Calculated results with some random noise added

According to approximate r²SCAN, Cl_{i} migration in B1 N1 in P6_3/mmc (hexagonal, 1- charge state) has a (0 0 1) in-plane migration barrier of 0.46 eV.